Mo3Ga on SiGe(100) | ML-r²SCAN with HSE06 band edges (remark: this method failed a lab check) | electron barrier 0.63 eV
ZrGe2 on F-terminated diamond(001) | ML-r²SCAN with HSE06 band edges (remark: this method failed a lab check) | electron barrier 0.53 eV
HfGa3 on ZnSe(001) | ML-r²SCAN with HSE06 band edges (remark: this method failed a lab check) | electron barrier 0.89 eV
LaPt2 on Ga2AsSb(110) | ML-r²SCAN with HSE06 band edges (remark: this method failed a lab check) | electron barrier 0.11 eV
Hf5Ge3 on BAs(001) | ML-r²SCAN with HSE06 band edges (remark: this method failed a lab check) | electron barrier 1.13 eV
Rh3Se8 on Ge(111) | ML-r²SCAN with HSE06 band edges (remark: this method failed a lab check) | electron barrier 0.44 eV
Zr2Ag on GaN(0001) | ML-r²SCAN with HSE06 band edges (remark: this method failed a lab check) | electron barrier 1.03 eV
Sc3CoC4 on 4H-SiC(000-1) | ML-r²SCAN with HSE06 band edges (remark: this method failed a lab check) | electron barrier 1.09 eV